Estimates from a network trained on simulations for materials that may not exist (not first-principles results).

Q: What does ML-HSE06 + spin-orbit coupling give for the AlAs$_{0.75}$Sb$_{0.25}$–In$_{0.5625}$Al$_{0.4375}$As heterointerface, coherently strained to (001)-oriented MgS$_{0.3125}$Se$_{0.6875}$ (remark: this method failed a lab check)?
A: The electron barrier from the first layer into the second is -0.3 eV.